# Estimates from a network trained on simulations (not first-principles results)

ML-r²SCAN run on KCu₅O₃(112̄0) in P3̄m1 finished: ionisation energy = 4.1 eV
ML-r²SCAN+rVV10 run on GaBi(BO₃)₂(101̄4) in R3̄ finished: ionisation energy = 6.7 eV
ML-r²SCAN+rVV10 run on K₂Ca₃Ti₄O₁₁F₂(110) in I4/mmm finished: ionisation energy = 5.7 eV
ML-r²SCAN run on Cs2Ti3O6(O2) in P-1, (001) surface finished: ionisation energy = 3.9 eV
ML-r²SCAN run on SbIO₅(111̄) in C2/c finished: ionisation energy = 7.2 eV
ML-r²SCAN+rVV10 run on RbPuTe2 in R-3m, (0001) surface finished: ionisation energy = 1.6 eV
ML-r²SCAN run on K2SnI6 in Cmcm, (130) surface finished: ionisation energy = 6.2 eV
ML-r²SCAN+U+rVV10 run on K2Y2Ti3O10 in C2/c, (100) surface finished: ionisation energy = 4.0 eV
ML-r²SCAN+rVV10 run on MgBeTe₂(001) in Cm finished: ionisation energy = 5.7 eV
ML-r²SCAN+U run on CeNiSeO₆(110) in P4₂nm finished: ionisation energy = 7.1 eV
ML-r²SCAN run on SrSi₂S₅(312) in I4̄2d finished: ionisation energy = 6.0 eV
ML-r²SCAN+U run on MnZrV₂O₆(001) in P1 finished: ionisation energy = 4.4 eV